## SrZrV₃As₂O₁₄ (space group P2₁)
ML-r²SCAN results
lead of parallel spins over the best other order: -2 meV per magnetic atom

## PdPt₄S₅ (space group P4₂/mmc)
ML-r2SCAN+rVV10 shifted to the HSE06 gap results
refractive index at long wavelengths: 3.35